# A fitted model's guesses for materials that may not exist (not simulated directly)

B$_2$P$_2$S$_7$F$_2$ [P1, no. 1] by ML-HSE06 hybrid DFT => estimated direct band gap 3.47 eV